This document contains no calculations or measurements, only machine-learned estimates of what each named method would give. Some random noise has been added.

Our ML-r²SCAN+rVV10 estimate of the separation energy per unit area (after relaxation, impurity kept on the side that minimizes the energy) for the Rh(111)/rutile-structured OsO₂(101) boundary decorated with 5.1 N atoms per square nanometre (remark: this method has passed no lab check, and failed one on pairs that react) is 1.3 J/m2.
The ML-DFT-r2SCAN value of the minimum segregation energy (interface minus semiconductor interior, at the most favourable site) for Fe at an interstitial site at the buried interface of Hf₀.₇Ga₀.₃O₁.₈₅-covered SiGe₃(001) (remark: an idealized interface; a learned potential made the glass) is -0.06 eV.
System: the cadmium-rhenium pair (Cd$_{Zn}$–Re$_{Zn}$) in zinc-blende SZn; functional: ML-DFT-HSE06; binding energy (positive if they attract) (between neutral defects): 1.0 eV.
ML-DFT-HSE06 | the vacancy–molybdenum complex (v_In–Mo_In) in zinc-blende InP | association energy for neutral pair from neutral constituents (energy cost of separating the pair) | 0.55 eV
For Nbᵢ–Auᵢ in cuprite (Cu₂O), ML-DFT-HSE06 gives the pair binding energy for neutral pair from neutral constituents (positive = bound) as about 1.8 eV.
Evaluating the E_b (neutral defects, energy released on pairing) for the complex formed by a hydrogen interstitial defect and scandium at the yttrium position in cubic yttrium(III) oxide (Ia3̄) with ML-DFT-HSE06 gives about 1.5 eV.
